These calculated values have been blurred a little, so none is exact

When the Ti(Si)–Ga(Si) complex in 4H-CSi (P63mc) is calculated with approximate HSE, the transition level above valence band (0/-1) is -0.06 eV. When S on N's site next to Zr on Al's site in wurtzite AlN (P63mc) is calculated with approximate HSE, the transition level above valence band (+1/0) is 3.64 eV. When Mg on Hf's site next to Ta on Hf's site in monoclinic HfO2 (P21/c) is calculated with approximate HSE, the transition level below conduction band (-1/-2) is 1.14 eV. We ran approximate HSE on the Cl(O)–C(O) complex in corundum (Al2O3) and found that its binding energy (positive if they attract) (C_O(0) + Cl_O(+1) → C_O–Cl_O(+1)) is 0.9 eV. We ran approximate HSE on the Ta(Zr)–Hf(Zr) complex in monoclinic O2Zr and found that its binding energy (positive if they attract) (between neutral defects) is 0.62 eV. When the Va(Ga)–Zn(Ga) complex in α-GaN is calculated with approximate HSE (remark: Zn_Ga–v_Ga can rearrange into a lower defect), the transition level above valence band (-1/-2) is 1.67 eV. When Si on Hf's site next to interstitial O in HfZrO4 (Pc) (an ordered alloy) is calculated with approximate HSE, the transition level above valence band (0/-2) is 2.26 eV.